Estimates for ideal, clean interfaces

At the estimated r2SCAN+rVV10 level, P-3m1 Zr5Te6(10-10) on R-3 CrGeTe3(0001) (remark: this method failed a lab check: work of separation) shows a work of separation W_sep of 0.31 J m⁻².
According to estimated r2SCAN+rVV10, TiSi2(021) (Cmcm) on a BeS(110) substrate (remark: this method failed a lab check: work of separation) has a work of separation W_sep of 0.49 J m⁻².
According to estimated r2SCAN+rVV10, Fm-3m Ir(110) on Fm-3m NiSi2(111) has a work of separation W_sep of 4.43 J m⁻².
At the estimated r2SCAN+rVV10 level, Pm-3m FeCo(110) on P4/mmm PdHg(111) shows a work of separation W_sep of 2.95 J m⁻².